Values estimated by a neural network for known or invented materials:

monoclinic In4SiSb3Au4 [Cm]
functional: ML-r²SCAN+rVV10
R(450 nm): 63.6 %

trigonal intermetallic Sr2Au6Ga [P-3m1]
functional: ML-DFT-r2SCAN
R(450 nm): 65.3 %

cubic intermetallic ScZrNiCu [F-43m]
functional: ML-DFT-r2SCAN
R(450 nm): 39.1 %

orthorhombic intermetallic Ca2V2In [Cmmm]
functional: ML-DFT-r2SCAN
R(450 nm): 50.3 %